These calculated values have been blurred a little, so none is exact.

Density functional theory with approximate r²SCAN+rVV10 with HSE06 band edges puts the Ev(BiOBr) - Ev(antimonene) for a vertical antimonene/BiOBr heterostructure of monolayers (remark: unreliable, as it has next to no gap; this method failed a lab check: barrier for holes) at about -3.2 eV.
The approximate r²SCAN+rVV10 with HSE06 band edges prediction for the Ev(MoSe2) - Ev(PdS2) of a vertical PdS2/MoSe2 heterostructure of monolayers (remark: this method failed a lab check: barrier for holes) is about 1.2 eV.
When a vertical MoSe2/TeO2 heterostructure of monolayers (remark: this method failed a lab check: barrier for holes) is treated with approximate r²SCAN+rVV10 with HSE06 band edges, the Ev(TeO2) - Ev(MoSe2) is -1.20 eV.
The predicted Ev(MgAl2Se4) - Ev(HfS2) for a vertical HfS2/MgAl2Se4 heterostructure of monolayers (remark: this method failed a lab check: barrier for holes), using approximate r²SCAN+rVV10 with HSE06 band edges, is 1.67 eV.
When a vertical GeSe/SnS2 heterostructure of monolayers (remark: unreliable, as it has next to no gap; this method failed a lab check: barrier for holes) is treated with approximate r²SCAN+rVV10 with HSE06 band edges, the Ev(SnS2) - Ev(GeSe) is -1.71 eV.
At the approximate r²SCAN+rVV10 with HSE06 band edges level, the Ev(BiTeBr) - Ev(CdPSe3) for a vertical CdPSe3/BiTeBr heterostructure of monolayers (remark: this method failed a lab check: barrier for holes) is about -0.57 eV.
Approximate r²SCAN+rVV10 with HSE06 band edges puts the Ev(SnSe) - Ev(In2Se3-tet) for a vertical In2Se3-tet/SnSe heterostructure of monolayers (remark: this method failed a lab check: barrier for holes) at about 0.8 eV.
Approximate r²SCAN+rVV10 with HSE06 band edges puts the Ev(WSi2N4) - Ev(LaOCl) for LaOCl on WSi2N4 (remark: this method failed a lab check: barrier for holes) at 2.23 eV.
